ML-r²SCAN gives Pd12Ti3Sc (Im-3m) a shear modulus of 85 GPa.
ML-r²SCAN predicts that HgZn17Pt9 (Pnnm) has a shear modulus of 46.4 GPa.
ML-r²SCAN gives Tm3Dy2AcGe6 (Immm) a shear modulus of 46.9 GPa.
ML-r2SCAN+rVV10 predicts that CoAm3O6 (Cmc21) has a shear modulus of 52 GPa.
ML-r²SCAN gives W2ULiKO10 (P-1) a shear modulus of 23.1 GPa.
ML-r²SCAN predicts that Ho2C2Te (C2/m) has a shear modulus of 43.0 GPa.
ML-r2SCAN+U predicts that AgVO5As (P21/c) has a shear modulus of 42.0 GPa.
ML-r²SCAN gives RhSn2AgCu2Sc2 (P4/mmm) a shear modulus of 38.0 GPa.